{"formula": "FrTi3Tl9Br22", "sg": "P-1", "xc": "ML-r2SCAN+rVV10", "hole mass [m_e]": 2.6}
{"formula": "triclinic Li₄HfP₂O₁₀", "sg": "P-1", "xc": "ML-DFT-r2SCAN", "shear modulus [GPa]": 35}
{"formula": "monoclinic InAsO₄(11-1) surface", "sg": "P2/c", "xc": "ML-DFT-r2SCAN", "ionization energy [eV]": 7.8}
{"formula": "orthorhombic Ba₅Cu₂S₆", "sg": "Pbam", "case": "migration of the barium vacancy, ion charge: 3, path: the easiest", "xc": "ML-r2SCAN+rVV10 on a learned potential's paths", "migration barrier [eV]": 1.0}
{"formula": "tetragonal In", "sg": "I4/mmm", "case": "dilute Ru impurity", "xc": "ML-DFT-r2SCAN", "heat of solution from its element [eV]": 1.3}
{"formula": "In₀.₆₈₇₅Ga₀.₃₁₂₅As₀.₆₂₅P₀.₃₇₅–InAsP (P content 50%) heterointerface, (001) orientation, at the in-plane lattice constant of GaAs", "xc": "ML-HSE06 + spin-orbit coupling", "remark": "this method failed a lab check", "hole barrier from the first layer into the second [eV]": 0.0}
{"formula": "BaBiBTe4", "sg": "C2/m", "case": "(001) surface, from the bulk band edges", "xc": "ML-DFT-HSE06", "ionization energy [eV]": 5.1}
{"formula": "Rh15Pt8Sn5", "sg": "R-3m", "xc": "ML-DFT-r2SCAN", "energy of formation [eV/atom]": -0.2}
{"formula": "monoclinic Ga₃RhO₆", "sg": "Cm", "case": "native oxygen interstitial, in the growth that favours it most", "xc": "ML-r2SCAN with HSE06 band edges", "remark": "further charges may be stable", "formation energy with Fermi level in mid gap [eV]": 2.4}
{"formula": "amorphous Ge₄₇Se₃₇As₁₆", "xc": "ML-r2SCAN+D3", "remark": "a learned potential made the glass", "formation energy [eV/atom]": 0.0}
{"formula": "Sn2Sb3SF13", "sg": "P21", "case": "at 300 K", "xc": "ML-r2SCAN+rVV10", "isotopically pure lattice thermal conductivity [W/(m K)]": 0.6}
{"formula": "C16H12CoSm8", "sg": "C2/c", "xc": "ML-r2SCAN+rVV10", "remark": "without LO-TO splitting", "top optical phonon [cm-1]": 2782}
{"formula": "amorphous La72In24Te4 oxide", "xc": "ML-r2SCAN+rVV10", "remark": "a learned potential made the glass", "formation energy [eV/atom]": -3.1}
{"formula": "Ba10Sr10Zn4Pd5Pt6", "sg": "P4/mbm", "xc": "ML-DFT-r2SCAN", "shear modulus [GPa]": 15}
{"formula": "tetragonal La₂Am₆MoS₁₃O₂", "sg": "I4₁/a", "xc": "ML-DFT-r2SCAN", "energy of formation [eV/atom]": -2.1}
{"formula": "orthorhombic Al₂Se₂S", "sg": "Imm2", "xc": "ML-r2SCAN+rVV10", "remark": "without LO-TO splitting", "top optical phonon [cm-1]": 482}
{"formula": "Nb(110) on YB2(10−11) (aluminium diboride structure)", "xc": "ML-r2SCAN+rVV10", "remark": "this method failed a lab check", "work of separation [J/m²]": 3.4}
{"formula": "La12Y4Zn4NiSe3", "sg": "Cmcm", "case": "(100) surface", "xc": "ML-DFT-r2SCAN", "surface energy [J/m2]": 0.8}
{"formula": "amorphous SiO₂-SrO-Ta₂O₅-TiO₂ (36 mol% SrO, 7.4 mol% TiO₂ and 5.8 mol% Ta₂O₅, balance SiO₂)", "xc": "ML-DFT-r2SCAN", "remark": "a learned potential made the glass", "formation energy [eV/atom]": -3.1}
{"formula": "amorphous Te₇₉Ge₁₀Se₆Ga₅", "xc": "an ML model of a learned potential", "density [g/cm³]": 5.4}
{"formula": "amorphous Se₅₈Sb₃₄Ge₈", "xc": "ML-r2SCAN+rVV10", "remark": "a learned potential made the glass", "formation energy [eV/atom]": -0.2}
{"formula": "Lu (10-10)/Si₃Ge (210) [diamond structure (310)] stack", "xc": "ML-r2SCAN+rVV10 with HSE06 band edges", "remark": "this method failed a lab check", "electron barrier [eV]": 0.3}
{"formula": "V₂B₃/GaN (10-10) stack", "xc": "ML-r2SCAN with HSE06 band edges", "remark": "this method failed a lab check", "electron barrier [eV]": 0.9}
{"formula": "amorphous C51B39Zr10 at 1.929 g/cm³", "xc": "ML-r2SCAN+rVV10", "remark": "a learned potential made the glass", "Young's modulus [GPa]": 180}
{"formula": "orthorhombic Ba₂Ga₂O₅", "sg": "Ima2", "case": "migration of the barium vacancy, ion charge: 2, path: the easiest", "xc": "ML-HSE06 on a learned potential's paths", "migration barrier [eV]": 1.6}
{"formula": "Al0.9375Ga0.0625Sb/InAs0.8125Sb0.1875 on InAs(001)", "xc": "ML-HSE06 + spin-orbit coupling", "remark": "this method failed a lab check", "electron barrier from the first layer into the second [eV]": -1.3}
{"formula": "AuCu₃/AlGaN₂ (000-1) stack", "xc": "ML-DFT-r2SCAN", "interface energy [J/m²]": 1.9}
{"formula": "Ce (111)–polar orthorhombic hafnia-structured ZrO₂ (210) interface", "xc": "ML-r2SCAN+rVV10", "remark": "this method failed a lab check", "work of separation [J/m²]": 1.8}
{"formula": "rhombohedral ReSbO₆", "sg": "R-3", "xc": "ML-DFT-HSE06", "predicted band gap [eV]": 2.9}
{"formula": "amorphous Al46Mg30Zr17Ti7 oxide", "xc": "ML-r2SCAN+rVV10", "remark": "a learned potential made the glass", "formation energy [eV/atom]": -3.2}
{"formula": "Cr2WO6", "sg": "P42/mnm", "case": "neutral Cr vacancy, Cr-rich", "xc": "ML-r2SCAN+U", "defect formation energy [eV]": 7.7}
{"formula": "amorphous Ga7As3S84Se6", "xc": "ML-r2SCAN+D3", "remark": "a learned potential made the glass", "formation energy [eV/atom]": 0.0}